Estimates, from a fitted model

For each compound: ML-estimated bulk modulus [GPa]; ML-estimated mean atomic volume [Å³ per atom]; ML-estimated heat of formation [eV per atom]; ML-estimated Young modulus [gigapascals]
NaNbSiO5 | 90, 12.2, -2.88, 140
Sm2SrFe2O7 | 160, 12.6, -2.90, 188
Al0.9021Mg0.0279B2 | 170, 8.6, -0.14, 282
Si3SnTe4 | 30, 29, -0.19, 39.6
BFeS3 (R-3c) | 57, 16.4, -0.57, 80
NiTeH2O5 | 90, 9.6, -1.20, 126
HAg | 55, 11.3, 0.19, 52
Zr2Pt2AlB | 200, 15.5, -1.05, 236